## ordered Mg0.5Cd2.5PCl3 (P-3m1, no. 164)
ML-r2SCAN+rVV10 results
hole mass: 5 m_e

## C15H12P2O4S (P-1)
ML-r2SCAN+rVV10 results
hole mass: 9 m_e

## Sm6UO12 (P-1, no. 2)
ML-r2SCAN+rVV10, without spin-orbit coupling, averaged at 300 K, over all directions results
average hole effective mass: 5 m_e

## LiBa4CuS4(SeS3)2 (I-42m, no. 121)
ML-r2SCAN meta-GGA results
hole mass: 2.1 m_e

## Hf6Al4B3As5O33 (Cm, no. 8)
ML-r2SCAN meta-GGA results
hole mass: 8 m_e

## SnGeSe5 (I4_1cd, no. 110)
ML-r2SCAN+rVV10 results
hole mass: 1.1 m_e

## Na6Zn3(BO3)4 (P-1)
ML-r2SCAN meta-GGA results
hole mass: 8 m_e

## C6H18F4O2Sb2Si (P21/c)
ML-r2SCAN+rVV10 results
hole mass: 7 m_e

## Ni2Sc2Se5 (P-3m1, no. 164)
ML-r2SCAN+rVV10 results
hole mass: 0.8 m_e

## Tl4Mg3F10 (I4/mmm)
ML-r2SCAN meta-GGA results
hole mass: 1.9 m_e

## Rb3NaOs2O8 (P312)
ML-r2SCAN meta-GGA results
hole mass: 24 m_e

## MgCoGaS4 (R-3m, no. 166)
ML-r2SCAN meta-GGA results
hole mass: 2.2 m_e